compound  space group  system  theory  remark  result
YOF(0001) (R-3m) with a VN(100) (Fm-3m) overlayer  -  -  ML-r2SCAN+rVV10 with HSE06 band edges  this method failed a lab check  Schottky barrier to the conduction band 2.30 eV
Yb2Be3O6  C2/m  -  ML-r2SCAN  -  E<sub>form</sub> -3.09 eV/atom
Mg<sub>6</sub>Bi<sub>3</sub>Sb  P2<sub>1</sub>/c, no. 14  -  ML-r2SCAN+rVV10  -  estimated band gap E<sub>g</sub> 0.64 eV
InSb3O6  Ia-3  (100) surface  ML-r2SCAN  -  γ<sub>surf</sub> 0.30 J m-2
Be<sub>3</sub>W on an a-Al<sub>2</sub>O<sub>3</sub> substrate, interfacial oxygen 4.5 nm⁻²  -  -  ML-r2SCAN  a learned potential made the glass  unrelaxed work of adhesion 2.67 J m-2
FeOs8C  Cm  -  ML-r2SCAN  -  estimated band gap E<sub>g</sub> 0.00 eV
Ta<sub>2</sub>Al<sub>8</sub>Ga<sub>3</sub>Ni<sub>12</sub>Rh<sub>12</sub>  I4/mmm, no. 139  (110) surface  ML-r2SCAN  -  E<sub>ad</sub> of H using r²SCAN -0.82 eV
2L-AsMoS<sub>4</sub>  -  -  ML-r2SCAN+rVV10  this method failed a lab check  work of adhesion 0.304 J m-2
BiPdTe  P213  (100) surface  ML-RPBE  -  work function 4.33 eV
La8Al2Ni3SnRh12  Cm  -  ML-r2SCAN  -  bulk modulus K 113 GPa
In<sub>6</sub>WO<sub>12</sub>(0001) (R-3) covered by SrMg<sub>2</sub>Sb<sub>2</sub>(0001) (P-3m1)  -  -  ML-r2SCAN+rVV10 with HSE06 band edges  -  valence-band edge of SrMg<sub>2</sub>Sb<sub>2</sub> above that of In<sub>6</sub>WO<sub>12</sub> 3.60 eV
Ru  P63/mmc  dilute As solute  ML-r2SCAN  -  solution energy relative to the elemental solute 0.75 eV
Ta13O33  C2/m  -  ML-r2SCAN  -  E<sub>form</sub> -3.06 eV/atom
amorphous B<sub>38</sub>Si<sub>29</sub>N<sub>17</sub>Ti<sub>16</sub> (2.659 g/cc)  -  -  ML-r2SCAN  a learned potential made the glass  DC dielectric constant 18.8
CeTi<sub>2</sub>N<sub>4</sub>  C2/m, no. 12  neutral nitrogen vacancy, N-rich limit  ML-r2SCAN  -  formation energy 0.84 eV
RbHfAsSe  R3m, no. 160  -  ML-r2SCAN, averaged at 300 K, over all directions  -  avg. m<sub>h</sub>* 0.45 m_0